Machine-learning estimates, not calculations

fluorite-type CaF2 (No. 225), Zr_i migration, doubly positive by ML-estimated r²SCAN => migration barrier 2.24 eV
zinc-blende ZnS (No. 216), Zn-vacancy-assisted migration of Zn-site Sn, net charge 0 by estimated r²SCAN => migration barrier 1.64 eV
bulk 2H-WSe2 (No. 194), S_i migration, doubly positive by estimated r²SCAN => migration barrier 1.17 eV
cubic diamond (C), C self-interstitial neighboring substitutional O by ML-HSE06 (remark: shallow levels aren't counted) => E(2+/+) - E_VBM 0.31 eV
wurtzite ZnO, Ni in an interstitial position neighboring Li in an interstitial position by surrogate HSE06 (remark: shallow levels aren't counted) => E(3+/2+) - E_VBM 0.44 eV
HfO2 (Pca21), Al on Hf's site next to a vacancy of Hf by estimated HSE06 => pairing energy (EF = Ev + Eg/2, positive if bound) -0.02 eV
wurtzite BeO (No. 186), P_i migration, singly negative by ML-predicted r²SCAN => migration barrier 1.51 eV
h-BN, K in an interstitial position neighboring a missing B atom by surrogate HSE06 => pairing energy (EF = Ev + Eg/2, positive if bound) 4.07 eV
α-quartz SiO2 (P3221), Na on Si's site next to interstitial Cr by ML-predicted HSE06 => pairing energy ((Na_Si-Cr_i) (q = +1) formed from Na_Si (q = -1) + Cr_i (q = +2), positive if bound) 4.78 eV
cubic Sc2O3, missing Sc atom neighboring P replacing O by ML-HSE06 (remark: shallow levels aren't counted) => E_CBM - E(2-/4-) 1.74 eV
wurtzite GaN (P63mc), As on Ga's site next to Li on Ga's site by surrogate HSE06 => pairing energy (EF = Ev + Eg/2, positive if bound) 2.11 eV
bixbyite Y2O3, P replacing O neighboring F replacing O by ML-HSE06 => pairing energy ((F_O-P_O) (q = +2) formed from F_O (q = +1) + P_O (q = +1), positive if bound) 0.09 eV
rutile GeO2 (No. 136), Pt_i migration, net charge 0 by ML-estimated HSE06 => migration barrier 0.81 eV
tungstenite (WS2) (No. 194), F in an interstitial position neighboring Mg replacing W by ML-HSE06 => pairing energy ((Mg_W-F_i) (q = -1) formed from Mg_W (q = 0) + F_i (q = -1), positive if bound) 0.89 eV
2H-AlN, missing Al atom neighboring W replacing Al by surrogate HSE06 (remark: shallow levels aren't counted) => E(0/-) - E_VBM 2.97 eV
zinc-blende GaAs (F-43m), As on Ga's site next to Ta on Ga's site by ML-estimated HSE06 => pairing energy (neutral pair from neutral constituents, positive if bound) 0.37 eV